Machine-learning estimates, not calculations

compound & symmetry & system & theory & remark & result \\
\hline
tetragonal SnO & - & vanadium hopping between interstitial positions, singly positive & surrogate hybrid DFT (HSE06) & - & migration barrier 0.82 eV \\
SnO2 & P42/mnm & Cd migration by the interstitial mechanism, rutile, charge +2 & ML-DFT (r2SCAN) & - & migration barrier 0.25 eV \\
B1 MgO & - & Ca$_{Mg}$–Sn$_{Mg}$ & ML-predicted hybrid DFT (HSE06) & - & pairing energy for neutral pair from neutral constituents (positive if bound) 0.11 eV \\
InGaZnO$_{4}$ & P2/m, monoclinic & Mg$_{Ga}$–Zr$_{Ga}$, atomically ordered alloy & estimated hybrid DFT (HSE06) & - & pairing energy for Mg$_{Ga}^{-1}$ + Zr$_{Ga}^{+1}$ -> (Mg$_{Ga}$–Zr$_{Ga}$)$^{0}$ (positive if bound) 0.5 eV \\
hexagonal BN & - & Ge$_{B}$–B$_{i}$ & ML-predicted hybrid DFT (HSE06) & - & pairing energy for Ge$_{B}^{-1}$ + B$_{i}^{0}$ -> (Ge$_{B}$–B$_{i}$)$^{-1}$ (positive if bound) 2.26 eV \\
wurtzite GaN & P63mc & Br on N's site next to Mg on Ga's site & estimated hybrid DFT (HSE06) & - & pairing energy for neutral pair from neutral constituents (positive if bound) 3.87 eV \\
diamond-cubic C & - & migration of the K$_{C}$–V$_{C}$ pair, singly positive & estimated DFT (r2SCAN) & - & migration barrier 8.82 eV \\
θ-Al$_{2}$O$_{3}$ & - & Si$_{Al}$–N$_{i}$ & ML-predicted hybrid DFT (HSE06) & - & pairing energy for Si$_{Al}^{+1}$ + N$_{i}^{+1}$ -> (Si$_{Al}$–N$_{i}$)$^{+2}$ (positive if bound) -0.58 eV \\
zinc blende ZnTe & - & Si hopping between interstitial positions, net charge +4 & ML-predicted hybrid DFT (HSE06) & - & migration barrier 1.32 eV \\
HfZrO4 & Pc & Sr on Zr's site next to interstitial Li, an ordered alloy & ML-predicted hybrid DFT (HSE06) & shallow levels aren't counted & (−1/+1) defect level above the top of the valence band 1.12 eV \\
monoclinic ZrO2 & P21/c & La on Zr's site next to a vacancy of Zr & ML-predicted hybrid DFT (HSE06) & shallow levels aren't counted & (−3/−1) defect level above the top of the valence band 2.13 eV \\
rock salt TiN & - & migration of the Sn$_{N}$–V$_{N}$ pair & surrogate DFT (r2SCAN) & - & migration barrier 4.01 eV \\
diamond cubic Si & Fd-3m & Al on Si's site next to Zn on Si's site & ML-hybrid DFT (HSE06) & - & pairing energy for E$_{F}$ at midgap (positive if bound) 0.63 eV \\
4H-SiC & - & Ag$_{Si}$–Pd$_{C}$ & ML-hybrid DFT (HSE06) & - & pairing energy for Ag$_{Si}^{-2}$ + Pd$_{C}^{0}$ -> (Ag$_{Si}$–Pd$_{C}$)$^{-2}$ (positive if bound) 2.04 eV \\
quartz (SiO$_{2}$) & P3$_{2}$21, trigonal & Fe$_{Si}$–Sn$_{Si}$ & estimated hybrid DFT (HSE06) & - & pairing energy for neutral pair from neutral constituents (positive if bound) 0.18 eV \\
zinc blende InP & F$\bar{4}$3m, cubic & Na$_{In}$–Sb$_{In}$ & ML-predicted hybrid DFT (HSE06) & - & pairing energy for Na$_{In}^{-2}$ + Sb$_{In}^{+2}$ -> (Na$_{In}$–Sb$_{In}$)$^{0}$ (positive if bound) 1.21 eV \\
HfO$_{2}$ & Pca2$_{1}$, orthorhombic & W$_{Hf}$–V$_{Hf}$ & ML-hybrid DFT (HSE06) & shallow levels aren't counted & (−8/−5) defect level above the top of the valence band 5.62 eV \\
wurtzite ZnO & P6$_{3}$mc, hexagonal & Ag$_{Zn}$–Sc$_{Zn}$ & surrogate hybrid DFT (HSE06) & - & pairing energy for E$_{F}$ at midgap (positive if bound) 0.58 eV \\
ZB GaAs & - & Sr$_{Ga}$–Sr$_{Ga}$ & estimated hybrid DFT (HSE06) & - & pairing energy for Sr$_{Ga}^{0}$ + Sr$_{Ga}^{0}$ -> (Sr$_{Ga}$–Sr$_{Ga}$)$^{0}$ (positive if bound) 0.44 eV \\
α-quartz GeO$_{2}$ & P3$_{1}$21, trigonal & F$_{O}$–Fe$_{i}$ & ML-hybrid DFT (HSE06) & shallow levels aren't counted & (+2/+3) defect level above the top of the valence band 1.39 eV \\
β-Si$_{3}$N$_{4}$ & - & vanadium hopping between interstitial positions, net charge 0 & ML-DFT (r2SCAN) & - & migration barrier 0.7 eV \\
alpha-Ge & - & P$_{Ge}$–Te$_{Ge}$ & ML-estimated hybrid DFT (HSE06) & shallow levels aren't counted & (+1/+2) defect level below the bottom of the conduction band 0.6 eV \\
wurtzite AlN & P6$_{3}$mc, hexagonal & Cl$_{N}$–Ta$_{Al}$ & surrogate hybrid DFT (HSE06) & shallow levels aren't counted & (−1/0) defect level above the top of the valence band 5.38 eV \\
zinc-blende ZnS & F-43m & Mg on Zn's site next to interstitial N & ML-hybrid DFT (HSE06) & - & pairing energy for neutral pair from neutral constituents (positive if bound) 0.33 eV \\
cubic In$_{2}$O$_{3}$ & - & Na$_{In}$–Te$_{O}$ & ML-predicted hybrid DFT (HSE06) & shallow levels aren't counted & (0/+2) defect level above the top of the valence band 1.74 eV \\
CuAu-I ordered In$_{0.5}$Ga$_{0.5}$As & - & Ge$_{Ga}$–Si$_{Ga}$, atomically ordered alloy & ML-estimated hybrid DFT (HSE06) & - & pairing energy for Ge$_{Ga}^{+1}$ + Si$_{Ga}^{+1}$ -> (Ge$_{Ga}$–Si$_{Ga}$)$^{+2}$ (positive if bound) -0.28 eV \\
zinc blende GaP & - & Si hopping between interstitial positions, doubly negative & ML-predicted DFT (r2SCAN) & - & migration barrier 0.97 eV \\
HfSiO4 & I41/amd & Cu on Hf's site next to interstitial O & estimated hybrid DFT (HSE06) & shallow levels aren't counted & (−1/0) defect level above the top of the valence band 1.51 eV \\
β-Ga$_{2}$O$_{3}$ & - & migration of the As$_{O}$–V$_{O}$ pair, singly negative & ML-predicted DFT (r2SCAN) & - & migration barrier 3.71 eV \\
bixbyite Y$_{2}$O$_{3}$ & - & Au hopping between interstitial positions, triply positive & ML-hybrid DFT (HSE06) & - & migration barrier 1.58 eV \\
2H-WSe2 & P63/mmc & Te on Se's site next to Zn on W's site & ML-hybrid DFT (HSE06) & shallow levels aren't counted & (−2/−1) defect level above the top of the valence band 0.82 eV \\
anatase TiO$_{2}$ & I4$_{1}$/amd, tetragonal & N$_{O}$–C$_{i}$ & ML-hybrid DFT (HSE06) & shallow levels aren't counted & (+3/+8) defect level above the top of the valence band 1.54 eV \\